crystal & space group & theory & result \\
\hline
C$_{2}$H$_{10}$Cl$_{4}$AgB$_{2}$ & P2$_{1}$/c & ML-r2SCAN+rVV10 & m$_{h}$ 3.8 m_e \\
MgSnH$_{12}$P$_{6}$O$_{12}$ & R$\bar{3}$ & ML-r2SCAN+rVV10 & m$_{h}$ 5.5 m_e \\
Ca$_{5}$B$_{12}$TeS$_{6}$ & C2/m & ML-r2SCAN+rVV10 & m$_{h}$ 0.64 m_e \\
Ba2P2S6 & R-3 & ML-r2SCAN+rVV10 & m$_{h}$ 1.43 m_e \\
BiV$_{3}$O$_{9}$ & Cc & ML-r²SCAN & m$_{h}$ 5.0 m_e \\
GeSiTe$_{3}$ & P$\bar{1}$ & ML-r2SCAN+rVV10, without spin-orbit coupling, averaged at 300 K, over all directions & ⟨m$_{h}$*⟩ 1.02 m_e \\
Tl2CeYS4 & P2/m & ML-r2SCAN+rVV10 & m$_{h}$ 25.2 m_e \\
Zn2MoS4(SeS3) & Cm & ML-r²SCAN & m$_{h}$ 1.61 m_e \\
Sn$_{3}$Cr$_{9}$Hf$_{3}$O$_{23}$ & P3m1 & ML-r2SCAN+rVV10 & m$_{h}$ 10.1 m_e \\
SnYTlCl$_{6}$ & P$\bar{3}$1c & ML-r2SCAN+rVV10 & m$_{h}$ 1.66 m_e \\
C$_{6}$H$_{4}$N$_{2}$O$_{7}$U & C2 & ML-r2SCAN+rVV10 & m$_{h}$ 9.1 m_e \\
Ge7H6O2S5 & P21 & ML-r2SCAN+rVV10 & m$_{h}$ 2.29 m_e \\
C$_{5}$H$_{6}$N$_{2}$O$_{2}$ & Ibam & ML-r²SCAN & m$_{h}$ 5.5 m_e \\
PuCuF$_{6}$ & P4$_{3}$32 & ML-r²SCAN & m$_{h}$ 6.1 m_e \\
Sn$_{6}$Te$_{2}$Cl$_{7}$F$_{7}$ & Pnnm & ML-r2SCAN+U+rVV10 & m$_{h}$ 1.79 m_e \\
K5PdO2I & P4/mmm & ML-r2SCAN+rVV10 & m$_{h}$ 6.2 m_e \\
MoW$_{11}$O$_{36}$ & Pmmm & ML-r²SCAN & m$_{h}$ 2.62 m_e \\
SrInBr2Cl & No. 11 & ML-r2SCAN+rVV10 & m$_{h}$ 2.58 m_e \\
Cr$_{2}$Mg$_{3}$Ba$_{3}$N$_{8}$ & P2$_{1}$2$_{1}$2$_{1}$ & ML-r²SCAN & m$_{h}$ 4.2 m_e \\
Na2VCrAs4Se10 & P2/m & ML-HSE06 with spin-orbit coupling where it matters, averaged at 300 K, over all directions & ⟨m$_{h}$*⟩ (HSE06) 2.37 m_e \\
TiN$_{2}$O$_{6}$ & P$\bar{3}$1c & ML-r2SCAN+U & m$_{h}$ 3.5 m_e \\
FeOHCl & P2$_{1}$/c & ML-r2SCAN+U+rVV10 & m$_{h}$ 24.1 m_e \\
ScYTe$_{3}$ & P2$_{1}$/m & ML-r2SCAN+rVV10 & m$_{h}$ 0.42 m_e \\
Cu3AlTe2I2 & P-4m2 & ML-r²SCAN & m$_{h}$ 0.67 m_e \\
MnPbF$_{6}$ & Fm$\bar{3}$m & ML-r2SCAN+U & m$_{h}$ 1.09 m_e \\
Be3WO6 & R-3 & ML-r2SCAN+rVV10, averaged at 300 K & ⟨m$_{h}$*⟩ 2.92 m_e \\
ThMg14SiN12 & Ibam & ML-r²SCAN & m$_{h}$ 2.37 m_e \\
Mo$_{3}$WTe$_{4}$Se$_{4}$ & P3m1 & ML-r2SCAN+rVV10 & m$_{h}$ 1.02 m_e \\
Nb$_{3}$Se$_{5}$Cl$_{7}$ & P2$_{1}$/m & ML-r2SCAN+rVV10 & m$_{h}$ 3.21 m_e \\
K$_{7}$Ge$_{3}$Se$_{8}$ & Cmmm & ML-r2SCAN+rVV10 & m$_{h}$ 3.4 m_e \\
B12H11FO7 & P-1 & ML-r2SCAN+rVV10 & m$_{h}$ 9.4 m_e \\
Mo$_{2}$W$_{4}$Y$_{5}$O$_{26}$ & P$\bar{1}$ & ML-r2SCAN+U & m$_{h}$ 18.5 m_e \\